* Br solute in Ag at 700 K: ML-r2SCAN Gibbs energy of GB segregation -0.5 eV
* Sr solute in Ni at 550 K: ML-r2SCAN Gibbs energy of GB segregation -2.2 eV
* La solute in Al at 450 K: ML-r2SCAN Gibbs energy of GB segregation -1.8 eV
* Sc solute in Cu at 700 K: ML-r2SCAN Gibbs energy of GB segregation -0.8 eV